Approximate values from a learned model for known or invented materials (not first-principles results)

Compound & Symmetry & System & Functional & Remark & Result \\
\hline
Ba₀.₅Pb₀.₅HfO₃/CaZrO₃ heterostructure (substrate: Sr₀.₅Pb₀.₅Hf₀.₇₅Sn₀.₂₅O₃(001)) & - & - & an ML model of a dielectric-dependent hybrid + spin-orbit coupling & this method failed a lab check & conduction band lineup (CaZrO₃ measured from Ba₀.₅Pb₀.₅HfO₃) 1.0 eV \\
La₂Hg₅Tl₃ & Cmmm & (010) slab & ML-r²SCAN & - & work function 3.7 eV \\
In24GaAl7P32 & P-43m & - & ML-r²SCAN & - & incompressibility 73 GPa \\
SrAg₂SiTeSe₃ & P1 & - & ML-r²SCAN+rVV10 & - & conduction-band effective mass 0.27 mₑ \\
Ta₂VFeO₉ & C2/c & substitutional molybdenum impurity at the vanadium site & ML-HSE06 & further charges may be stable & charge-state transition level (+1/0) referenced to the VBM 3.0 eV \\
tetragonal AlGaAs₂(001) [zincblende (100)] on a cubic BaO(100) substrate & - & - & ML-r²SCAN+rVV10 with HSE06 band edges & - & valence band lineup (AlGaAs₂ measured from BaO) 2.0 eV \\
Hf₃O₃N₂ & Cmcm & substitutional tin impurity at the nitrogen site & an ML model of the study of a defect (r²SCAN, against HSE06's band edges) & further charges may be stable & defect formation enthalpy at mid-gap EF under the growth conditions most favourable to the defect 4.9 eV \\
non-crystalline Ge₀.₆₅Hf₀.₂₉Zr₀.₀₆O₂ & - & - & ML-r²SCAN+rVV10 & a learned potential made the glass & ρ 5.5 g cm⁻³ \\
C₂₄H₂₀O₄VRe & I4̄ & - & ML-r²SCAN+rVV10 & - & conduction-band effective mass 12 mₑ \\
KLuMg₆S₈ & Immm & - & ML-r²SCAN & - & κL (avg., isotopically pure, 300 K, r2SCAN-BTE) 4 W m⁻¹ K⁻¹ \\
Sr3Sn4Bi4 & Immm & - & ML-r²SCAN+rVV10 & - & formation enthalpy -0.5 eV per atom \\
SrNb₂O₆ & Pnma & (100) slab, from the bulk band edges & ML-r²SCAN & - & ionization potential 7.3 eV \\
C₉H₁₅HfO₃ & P2₁ & - & ML-r²SCAN+rVV10 & - & hole effective mass mp* 10 mₑ \\
La₃ZnAl₂ & P4/mmm & (111) slab & ML-RPBE & - & DFT-RPBE OH adsorption energy -1.8 eV \\
Mg₃ZrTiIn₆Se₁₆ & P4̄m2 & (001) slab & ML-r²SCAN+rVV10 & - & γ_surf 0.5 J/m² \\
Mg₂Mo₂Ba & P3̄m1 & (0001) slab & ML-r²SCAN & - & meta-GGA (r2SCAN) adsorption energy for *Cl -2.7 eV \\
SrTi₂Ir₂ & I4/mmm & (104) slab & ML-r²SCAN & - & γ_surf 1.5 J/m² \\
Cr₁₁Co₄ & P4₂/mnm & (210) slab & ML-r²SCAN & - & meta-GGA (r2SCAN) adsorption energy for *N -2.1 eV \\
C₈H₈CdN₆S₂ & P2₁/c & - & ML-r²SCAN+rVV10 & without LO-TO splitting & top zone-centre optical mode 3310 1/cm \\
Y₃Nb₇V₁₄Ga₃₃ & P3̄1m & - & ML-r²SCAN & - & Drude plasma energy ħΩ_p 1.8 eV \\
amorphous Al49La29B18Ba4 oxide & - & - & ML-r²SCAN+rVV10 & a learned potential made the glass & ρ 4.3 g cm⁻³ \\
monolayer PbI2 on Pd(111) & - & - & ML-r²SCAN+rVV10 & - & energy per unit area to separate the interface into unrelaxed slabs 1.1 J/m² \\
CuGe & Fmmm & - & ML-r²SCAN & - & resistivity ρ at 300 K 10 μΩ·cm \\
Fr₄Sc₁₅Rh₅Se₃₂ & P4₂/nmc & - & ML-r²SCAN+rVV10 & - & predicted electronic band gap 0.7 eV \\